Properties predicted by machine learning for materials that may not exist:

Nb2KrF12 in P-1; ML-r2SCAN; r²SCAN bandgap excluding SOC: 4.14 eV
TlAsN4 in P2_1/m; ML-r2SCAN; r²SCAN bandgap excluding SOC: 2.27 eV
Na2MgSiS4 in I-4; ML-r2SCAN; r²SCAN bandgap excluding SOC: 4.13 eV
BaNa12ZnF16 in P-42m; ML-r2SCAN; r²SCAN bandgap excluding SOC: 6.05 eV
Ag2Bi2Se3Cl2 in P-1; ML-r2SCAN; r²SCAN bandgap excluding SOC: 1.46 eV
GeMgSrS4 in Imma; ML-r2SCAN; r²SCAN bandgap excluding SOC: 1.55 eV
BaAuNbS4 in P2_1/m; ML-r2SCAN; r²SCAN bandgap excluding SOC: 1.76 eV
CaLa4Cu6S10 in P-1; ML-r2SCAN; r²SCAN bandgap excluding SOC: 1.75 eV